Surrogate-model predictions

* monoclinic HfO2 in P21/c, interstitial Cu next to interstitial N: ML-predicted HSE06 (remark: shallow levels aren't counted) (2−/0) defect level above the top of the valence band 3.47 eV